# Values estimated by a neural network for possibly hypothetical materials

La₂AgSb₃PbS₉ (No. 62) was studied in ML-r2SCAN+rVV10, where its estimated bandgap equals 1.32 eV.
Within ML-r2SCAN meta-GGA, Ti₄Zn₂C (No. 227) is found to have an incompressibility of 141 GPa.
Within ML-HSE06 hybrid DFT, ZnInGaSnP₄ (No. 82) is found to have an estimated bandgap of 1.76 eV.
amorphous Fe57Si22Ga21 oxynitride with 79% N was studied in ML-r2SCAN+rVV10 (remark: a learned potential made the glass), where its tensile modulus equals 148 GPa.